These calculated values have been blurred a little, so none is exact.

Based on approximate r2SCAN, the E(0/−) - E_VBM for the Lu_Hf–Si_Hf pair in m-hafnium(IV) oxide is estimated at 0.1 eV.
[approximate r2SCAN] The lowest obtained energy ΔE_min at 2.52 Å defect spacing and charge -1, measured from the closest-pair configuration for Mg on C's site next to N on C's site in C (Fd-3m) is about 3.0 eV.
The approximate r2SCAN prediction for the unrelaxed Wad of a largely disordered AlTl/HfO2 gate stack, interfacial oxygen 4.5 nm⁻² (remark: a learned potential made the glass) is 3.26 J m⁻².
The approximate HSE06+SOC prediction for the segregation energy ΔE_seg vs. bulk of the S-for-Ge substitution at plane 4, site 6 (1 Ge + 3 Si coordination) in wide sample 3 of the a-Ti0.50(Si,Ge)0.50-on-Si0.5Ge0.5 contact is -0.81 eV.
The approximate HSE06 functional places the pairing energy (p-type limit, EF = Ev, energy released on pairing) for the Ca_Al–Hf_Al pair in wurtzite aluminium nitride at -0.6 eV.
As for Mo0.5W0.5Se2 on CdI2, the barrier height for electrons going from the bottom layer to the top layer with approximate r²SCAN+rVV10 with HSE06 band edges comes out at about -0.56 eV.
Our approximate PBE0 estimate of the E(0/−) - E_VBM for B on Si's site next to La on Hf's site in HfSiO4 (I41/amd) is 1.48 eV.
Method: approximate HSE06; property: shift in band alignment of In0.5Al0.5P with respect to In0.5Ga0.5P; structure: scandium incorporated on aluminum, gallium or indium sites at the interface between In0.5Al0.5P and the In0.5Ga0.5P(001) substrate (1.55·10¹⁴ at./cm²); value: about 0.00 eV.
